Estimates from a network trained on simulations for known or invented materials (not first-principles results):

[ML-r²SCAN] Ge₂YF₇ [P2₁/c, no. 14]: vibrational contribution to the free energy at 600 K = -115 meV/atom
[ML-r²SCAN] GaCr₃ [P6₃/mmc, no. 194]: vibrational contribution to the free energy at 600 K = -127 meV/atom